Estimated by a model fitted to DFT

{"compound": "Zr₂Ni(101) grown on Y₂C(0001)", "method": "surrogate r²SCAN+rVV10", "work of separation [J/m²]": 2.31}
{"compound": "Pm(0001) grown on PbBrF(001)", "method": "surrogate r²SCAN+rVV10", "remark": "this method failed a lab check: work of separation", "work of separation [J/m²]": 1.45}